Task: estimate the ML model of the study of a defect (r2SCAN, against HSE06's band edges) result for the point defect Se_{i} in orthorhombic ordered Sn0.875Ge0.125O2 in Immm, no. 71 (remark: further charges may be stable).
Answer: E_form (mid-gap Fermi level, growth conditions favoring the defect) 2.6 eV

Task: estimate the ML-r2SCAN result for monoclinic Hf2Re4Si3C3 in C2/c, no. 15.
Answer: plasma energy 2.5 eV

Q: What does ML-r2SCAN+rVV10 give for the (210) surface of Ti6IrSb in Pm-3?
A: The surface energy is 2.2 J m-2.

Task: estimate the ML-r2SCAN+rVV10 with HSE06 band edges result for the point defect O_{F} in triclinic barium hexafluoroantimonate in P-1, no. 2 (in the growth that favours it most) (remark: further charges may be stable).
Answer: formation energy ΔEf with the Fermi level at the center of the bandgap 2.0 eV